Estimates from a network trained on simulations for possibly hypothetical materials:

ML-r²SCAN+U shifted to the HSE06 gap gives rhombohedral Mg₄Mn₉O₁₃ [R3m] a refractive index at 589 nm of 2.01. ML-r²SCAN+rVV10 shifted to the HSE06 gap predicts that tetragonal AlPSe₄ [P4̄2c] has a refractive index at 589 nm of 2.54. ML-r²SCAN shifted to the HSE06 gap gives orthorhombic RbNa₂FeO₃ [Pnma] a refractive index at 589 nm of 1.81. ML-r²SCAN+U shifted to the HSE06 gap gives orthorhombic RbSrFeF₆ [P2₁2₁2₁] a refractive index at 589 nm of 1.47. ML-r²SCAN+rVV10 shifted to the HSE06 gap predicts that triclinic Ge₂₇H₃₃N₃O₅ [P1] has a refractive index at 589 nm of 2.39. ML-r²SCAN shifted to the HSE06 gap + SOC predicts that monoclinic Cs₅LiI₆ [C2/m] has a refractive index at 589 nm of 1.76. ML-r²SCAN shifted to the HSE06 gap gives orthorhombic Ba₂YNbWO₉ [Pbca] a refractive index at 589 nm of 2.15. ML-r²SCAN shifted to the HSE06 gap + SOC gives monoclinic Tl₂ZnBe₂F₈ [C2] a refractive index at 589 nm of 1.66. ML-r²SCAN shifted to the HSE06 gap predicts that monoclinic Li₂LaBiSe₄ [P2/m] has a refractive index at 589 nm of 3.24. ML-r²SCAN shifted to the HSE06 gap predicts that monoclinic BaLi₉LaCe₃F₂₆ [Cm] has a refractive index at 589 nm of 1.58. ML-r²SCAN shifted to the HSE06 gap gives orthorhombic Hf₂TiN₄ [Cmce] a refractive index at 589 nm of 3.67. ML-r²SCAN shifted to the HSE06 gap predicts that monoclinic MgAl₃CO₈ [C2/m] has a refractive index at 589 nm of 1.65. ML-r²SCAN+rVV10 shifted to the HSE06 gap predicts that monoclinic C₁₃H₁₄N₂O₄ [P2₁] has a refractive index at 589 nm of 1.78. ML-r²SCAN+U shifted to the HSE06 gap gives rhombohedral Ba₂CaNi₃F₁₂ [R3̄m] a refractive index at 589 nm of 1.54. ML-r²SCAN+rVV10 shifted to the HSE06 gap gives tetragonal Cs₂LiMg₂H₇ [I4/mmm] a refractive index at 589 nm of 1.87. ML-r²SCAN+rVV10 shifted to the HSE06 gap predicts that C15H6AgF4N [P-1] has a refractive index at 589 nm of 2.03. ML-r²SCAN shifted to the HSE06 gap gives CaRhVO5 [I4/m] a refractive index at 589 nm of 2.82. ML-r²SCAN+rVV10 shifted to the HSE06 gap gives tetragonal BeAl₂GeAs₄ [I4̄] a refractive index at 589 nm of 3.50. ML-r²SCAN+U shifted to the HSE06 gap gives SrMgMo3O8 [P63mc] a refractive index at 589 nm of 2.44. ML-r²SCAN shifted to the HSE06 gap gives trigonal BaZn₂V₂O₈ [P3̄] a refractive index at 589 nm of 1.88. ML-r²SCAN shifted to the HSE06 gap predicts that orthorhombic RbRe₃O₆Cl₁₀ [Pna2₁] has a refractive index at 589 nm of 2.08. ML-r²SCAN shifted to the HSE06 gap + SOC predicts that Tl2U3O8(TeO3)2 [P-1] has a refractive index at 589 nm of 2.04. ML-r²SCAN shifted to the HSE06 gap gives K3Li3Hf3TeS11 [R-3] a refractive index at 589 nm of 2.83. ML-r²SCAN shifted to the HSE06 gap predicts that hexagonal Zn₂FeGaO₅ [P6₃/mmc] has a refractive index at 589 nm of 2.06. ML-r²SCAN+rVV10 shifted to the HSE06 gap gives monoclinic BiMgS₂Br [C2/m] a refractive index at 589 nm of 2.75. ML-r²SCAN+U shifted to the HSE06 gap gives tetragonal Ce₂NCl₃ [I4₁/a] a refractive index at 589 nm of 2.00. ML-r²SCAN+U shifted to the HSE06 gap gives ZnCo(PdO4)(OH) [Pnma] a refractive index at 589 nm of 2.78. ML-r²SCAN shifted to the HSE06 gap gives monoclinic Ac₂BeO₄ [P2₁/c] a refractive index at 589 nm of 2.00. ML-r²SCAN+U shifted to the HSE06 gap predicts that triclinic HfCo₂SnO₆ [P1] has a refractive index at 589 nm of 2.08. ML-r²SCAN+rVV10 shifted to the HSE06 gap predicts that monoclinic Li₁₅H₁₁BrF₃NO₂S [P2₁] has a refractive index at 589 nm of 1.63. ML-r²SCAN+rVV10 shifted to the HSE06 gap gives monoclinic P₁₂H₁₄CdCl₄N₂ [P2₁/c] a refractive index at 589 nm of 2.16. ML-r²SCAN+rVV10 shifted to the HSE06 gap gives monoclinic ordered Hf₀.₅Zr₀.₅SnO₃ [P2₁/c] a refractive index at 589 nm of 2.48.